Estimates for ideal, clean interfaces

Zr(0001) on Zr-ended SrZrO3(101); ML-r2SCAN+rVV10 (remark: this method failed a lab check: a work of adhesion's change between two substrates); reversible work per unit area to separate the interface into two free surfaces 2.02 J m⁻²
MgSiAs2(001)/KGa3(112); ML-r2SCAN+rVV10; work per unit area to separate the interface into two free surfaces 1.39 J m⁻²
ZrSi(010)/Sc2S3(001); ML-r2SCAN+rVV10 (remark: this method failed a lab check: work of separation); work per unit area to separate the interface into two free surfaces 0.89 J m⁻²
YbIn(110)/Ir2P(100); ML-r2SCAN+rVV10; work per unit area to separate the interface into two free surfaces 3.72 J m⁻²
LiI(110)/MnF2(100); ML-r2SCAN+rVV10; work per unit area to separate the interface into two free surfaces 0.48 J m⁻²
ThSe(100)/cubic CdSe(100); ML-r2SCAN+rVV10 (remark: this method failed a lab check: work of separation); work per unit area to separate the interface into two free surfaces 1.17 J m⁻²
Ga(001)/cubic GaN(110); ML-r2SCAN+rVV10 (remark: this method failed a lab check: work of separation); work per unit area to separate the interface into two free surfaces 1.81 J m⁻²
Pd(111)/InGaAs2(100) [zincblende (110)]; ML-r2SCAN+rVV10 (remark: this method failed a lab check: work of separation); work per unit area to separate the interface into two free surfaces 2.36 J m⁻²